Estimates, from a fitted model

Columns: ML-estimated volume per atom [Å³]; ML-estimated Debye temperature [kelvins]; ML-estimated bulk modulus [gigapascals]; ML-estimated rigidity modulus [gigapascals]; ML-estimated thermal conductivity [W/(m K)]
RbSnSO4F = 17.16, 250, 24.4, 15.1, 1.6
V2TeP2PbO12 = 12.84, 390, 67, 41.5, 1.6
Sr2TiSi2SnO10 (P-1, no. 2) = 12.95, 490, 111, 55, 1.7
Ge(SrS2)2 = 25.3, 260, 39.0, 18.7, 1.3
Co5Ga3 = 11.96, 400, 168, 67, 16
AlNi3C = 10.46, 340, 180, 67, 14
Sm0.56Nd0.44ScO3 = 12.90, 510, 170, 87, 2.3
Y2Ti3ZnO10 = 11.51, 540, 175, 77, 1.9